Neural-network predictions for real and hypothetical materials (not first-principles results)

Compound & Theory & Remark & Young's modulus [GPa] \\
\hline
glassy SiNSeH (atomic ratio Si:N:Se:H = 31:16:41:12, mass density 2.615 g cm⁻³) & ML-r2SCAN+rVV10 & a learned potential made the glass & 51 \\
glassy Zr–La–O (31.4 at.% Zr, 2.4 at.% La and 66.3 at.% O) & ML-r2SCAN+rVV10 & a learned potential made the glass & 135 \\